Estimates from a network trained on simulations for known or invented materials (not first-principles results).

Within an ML model of a learned potential, a-As46Te43Ga11 is found to have a mass per unit volume of 5.2 g/cm³. amorphous Sb79Al14Y7 oxide was studied in an ML model of a learned potential, where its mass per unit volume equals 4.4 g/cm³. amorphous Sr44Si34Al22 oxynitride with 7% N was studied in an ML model of a learned potential, where its mass per unit volume equals 3.5 g/cm³. Within an ML model of a learned potential, amorphous As84Al16 oxide is found to have a mass per unit volume of 3.4 g/cm³. Within an ML model of a learned potential, a-Te39Ge22S21Si11Ga7 is found to have a mass per unit volume of 4.3 g/cm³. Within an ML model of a learned potential, amorphous Sb31Si8Se56Co5 is found to have a mass per unit volume of 4.7 g/cm³. Within an ML model of a learned potential, amorphous Si56Y38V6 oxide is found to have a mass per unit volume of 3.5 g/cm³. a-S33As28Ge18Si13Se8 was studied in an ML model of a learned potential, where its mass per unit volume equals 3.3 g/cm³. Within an ML model of a learned potential, a-S42Ga35Se15Sb8 is found to have a mass per unit volume of 3.9 g/cm³. amorphous Al47Sc27Sr22Ti4 oxide was studied in an ML model of a learned potential, where its mass per unit volume equals 3.5 g/cm³. Within an ML model of a learned potential, a-Se66As25Ge5Ga4 is found to have a mass per unit volume of 4.2 g/cm³. Within an ML model of a learned potential, a-Se89Si11 is found to have a mass per unit volume of 3.8 g/cm³.